1. Cu₃In₄Sn₃Ta₆Y in I-4m2: ML-DFT (r2SCAN) ωp 2.1 eV
2. PdTe₄Y₅ in P-4m2: ML-r2SCAN+rVV10 ωp 2.5 eV
3. Fe₂NiPdPtW in C2/m: ML-DFT (r2SCAN) ωp 3.9 eV
4. Ag₇Ga₁₀Ho₅Mg₇ in P-1: ML-DFT (r2SCAN) ωp 3.4 eV
5. CoNPdSc₂ in P4/mmm: ML-DFT (r2SCAN) ωp 3.3 eV
6. Sb₁₂Sr₃V in Pmmm: ML-DFT (r2SCAN) ωp 3.0 eV
7. Ca2ScMn6Si6 in I4/mmm: ML-DFT (r2SCAN) ωp 1.8 eV
8. C₃CoMn₂Tc₆Th₂ in R-3m: ML-DFT (r2SCAN) ωp 2.2 eV
9. Pd₂Te₃ in R-3c: ML-DFT (r2SCAN) ωp 3.9 eV
10. CuVNi in Imma: ML-DFT (r2SCAN) ωp 3.4 eV
11. Ga₂HgI in Cmcm: ML-r2SCAN+rVV10 ωp 3.7 eV
12. W2Mo2Mn in P4/nmm: ML-DFT (r2SCAN) ωp 4.2 eV
13. Au₄Cr₃Cu₂Mo₃Ni₂ in R-3m: ML-DFT (r2SCAN) ωp 3.0 eV
14. Zr2Mn2CuRhO10 in P4/mmm: ML-r2SCAN+U ωp 1.4 eV
15. AsCoTi₂ in P2₁/m: ML-DFT (r2SCAN) ωp 2.5 eV
16. Au₃Cu₅In₄Pd₂ in Pmm2: ML-DFT (r2SCAN) ωp 6.6 eV
17. InIrMgSc in Pmmm: ML-DFT (r2SCAN) ωp 5.1 eV
18. Au₂Ba₆La₂Sr₂₆Zn₃ in C2/m: ML-DFT (r2SCAN) ωp 1.2 eV
19. Hf₅TiZn₄ in P4/mmm: ML-DFT (r2SCAN) ωp 2.3 eV
20. Zr2MoB2 in P4/mbm: ML-DFT (r2SCAN) ωp 4.5 eV
21. B₂La₂Si in P-6m2: ML-r2SCAN, from the Fermi surface ⟨ħω_p⟩ 3.3 eV
22. AgAl₃Sr₂Zn₄ in P-4m2: ML-DFT (r2SCAN) ωp 5.2 eV
23. Ca₄Hf₂IrPd₂ in C2/m: ML-DFT (r2SCAN) ωp 2.5 eV
24. Cr₂FeNZn in P4/mmm: ML-DFT (r2SCAN) ωp 2.7 eV